Calculated results with some random noise added

## wurtzite GaN, Sn occupying one Ga site immediately neighbouring Li at a site normally held by Ga
approximate HSE06 results
(+1/0) level measured from the valence band maximum: 0.66 eV

## wurtzite AlN, Zr_Al substitution beside a B atom occupying an Al site
approximate HSE06 results
+2/+1 ionization level above the VBM: -0.37 eV

## Hf0.5Zr0.5O2 in hafnia's polar orthorhombic form, with Hf and Zr in alternate (001) planes, fluorine replacing an oxygen atom next to tungsten at a hafnium site
approximate HSE06 results
remark: some electrons of F_O–W_Hf(-2) may be the host's own; some electrons of F_O–W_Hf(-5) may be the host's own; F_O–W_Hf(-5) may not be converged
transition level above valence band (-2/-5): 4.97 eV

## hexagonal La2O3 (P-3m1), single Si atom replacing La and Sr on the La sublattice on neighbouring sites
approximate HSE06 results
remark: the host may rearrange around Si_La–Sr_La(+2)
+2/+1 thermodynamic level (from VBM): 0.96 eV

## monoclinic HfO2 (P21/c), 1NN complex of the Ti_Hf substitutional defect with a vacant Hf site
approximate HSE06 results
remark: Ti_Hf–v_Hf(-4) may not be converged; some electrons of Ti_Hf–v_Hf(-5) may be the host's own; Ti_Hf–v_Hf(-5) may not be converged; Ti_Hf–v_Hf can rearrange into a lower defect
thermodynamic charge transition level (-4/-5) from the valence band: 5.28 eV

## silicon, complex of As substituting for Si and S substituting for Si
approximate HSE06 results
transition level above valence band (+1/0): 1.13 eV

## 4H-SiC, Cl occupying one C site next to substitutional Ti on the Si site
approximate HSE06 results
+2/+1 level, VBM-referenced: 2.03 eV